Estimates, from a fitted model

Columns: ML-estimated elastic constant c12 [GPa]; ML-estimated ΔH_f [eV per atom]; ML-estimated incompressibility [GPa]; ML-estimated Young's modulus [GPa]; ML-estimated shear modulus μ [gigapascals]
palladium carbide PdC, 162 0.23 170 158 60
sodium yttrium indium chloride Na3YInCl9, 13.3 -2.04 17.7 20.5 7.8
Rb0.15Li0.85Br, 14.0 -1.86 20.8 29.6 12.0
HTaO3 (R3c), 49.1 -2.48 131 195 80
Nd3In5O12, 109 -2.62 158 166 63
Al0.45Pt3.55 intermetallic, 213 -0.30 275 202 76
copper nitride Cu4N (Pm-3m), 74 0.20 120 120 46.0
sodium cadmium fluoride NaCdF3 (Pm-3m), 37.4 -2.60 58 57 22.7